Q: What does ML-HSE give for the lithium manganese tin oxide Li2MnSnO4 in P4_122?
A: The low-frequency dielectric constant is 12.2.

Task: estimate the ML-r²SCAN+rVV10 with HSE06 band edges result for I4/mmm Ca4P2O(001) on I-42d CuInSe2(101).
Answer: valence-band edge of Ca4P2O above that of CuInSe2 0.12 eV

Task: estimate the ML-r²SCAN result for Mg3Ge in P63/m.
Answer: heat of formation -0.08 eV atom⁻¹

Task: estimate the ML-r²SCAN+rVV10 with HSE06 band edges result for the tetragonal Cu2CdGeSe4 (001)/tetragonal InGaAs2 (001) [zincblende (100)] interface.
Answer: valence-band edge of Cu2CdGeSe4 above that of InGaAs2 -0.89 eV

Task: estimate the ML-HSE06 with spin–orbit coupling result for InAsP (P fraction 0.375)/GaAsP (P fraction 0.1875) (substrate: GaAs(001)) (remark: this method failed a lab check).
Answer: valence-band edge of InAs0.625P0.375 above that of GaAs0.8125P0.1875 0.21 eV

Task: estimate the ML-HSE06 on a learned potential's paths result for Ca hopping between interstitial positions in calcium sulfide CaS in Fm-3m (ion charge: 2, path: the easiest).
Answer: migration barrier E_m 0.97 eV

Task: estimate the ML-r²SCAN result for the W-Mn compound W3Mn in Cmmm.
Answer: bulk modulus K 250 GPa

Q: What does ML-r²SCAN+rVV10 give for the magnesium aluminum selenide MgAl2Se4 in P-42m (temperature: 300)?
A: The r2SCAN-BTE orientationally averaged lattice thermal conductivity at 300 K in the isotopically pure limit is 12.8 W m-1 K-1.

Task: estimate the ML-r²SCAN+rVV10 result for amorphous 60Al2O3–22B2O3–13Lu2O3–5P2O5 (mol%) (remark: a learned potential made the glass).
Answer: formation energy relative to the pure elements -3.12 eV atom⁻¹

Task: estimate the ML-DD-RSH-CAM result for Zn on S's site in SrZn2S3 in Imm2 (remark: further charges may be stable).
Answer: (0/−1) charge transition level above the VBM 3.24 eV

Task: estimate the ML-HSE result for the point defect Si_Ga in CdGaSeN in P-1 (remark: further charges may be stable).
Answer: (+1/0) charge transition level above the VBM 1.57 eV

Task: estimate the ML-r²SCAN+rVV10 with HSE06 band edges result for a pyrochlore Bi2Ir2O7 (100) contact to cubic ZnSe2 (110) (remark: this method failed a lab check).
Answer: electron Schottky barrier 0.99 eV

Q: What does ML-r²SCAN+rVV10 give for amorphous 53.2In2O3–22.2SiO2–19SnO2–5.6Ga2O3 (mol%) (remark: a learned potential made the glass)?
A: The formation energy relative to the pure elements is -1.98 eV atom⁻¹.

Task: estimate the ML-r²SCAN+rVV10 with HSE06 band edges result for P4/mbm Hf3Ge2(110) on Fd-3m Si(111) (remark: this method failed a lab check).
Answer: electron Schottky barrier 0.41 eV

Q: What does ML-r²SCAN+rVV10 give for the dilute point defect F_C in C in P6_3/mmc?
A: The solution energy relative to the elemental solute is 4.60 eV.

Task: estimate the ML-r²SCAN result for the (01-13) facet of Hf-V-Al-Ga compound Hf4VAl3Ga2 in P-3m1.
Answer: specific surface energy 1.90 J/m^2